# Machine-learning estimates for real and hypothetical materials

Calculations on orthorhombic GdTe2MoN3O16 in No. 42 with ML-r2SCAN yield a conduction-band effective mass of 7 m_0.
Calculations on triclinic C28H32MnN10O8 in No. 2 with ML-r2SCAN+rVV10 yield a conduction-band effective mass of 7 m_0.
With ML-r2SCAN, we obtain for Li3HfSbSe7O9 in P-1 a conduction-band effective mass of 0.9 m_0.
Calculations on orthorhombic Hg2V2O7 in No. 61 with ML-r2SCAN yield a conduction-band effective mass of 2.1 m_0.